{"formula": "Zr5P10Se14O21", "sg": "P1, triclinic", "xc": "ML-r2SCAN+rVV10", "estimated direct-gap volume deformation potential a_V [eV]": 0.71}
{"formula": "CaMg2Au2", "sg": "I4/mmm", "xc": "ML-DFT (r2SCAN)", "imaginary part of the dielectric constant due to interband transitions at 1.25 eV": 20.4}
{"formula": "YLu3Sc3InO12", "sg": "P2_12_12, orthorhombic", "case": "T = 300 K", "xc": "ML-DFT (r2SCAN)", "median τ of heat-carrying phonons [ps]": 16.9}
{"formula": "Ba12Ca4La3Mg2Sb9", "sg": "R3m", "xc": "ML-DFT (r2SCAN)", "optical reflectivity R at 550 nm [%]": 34.2}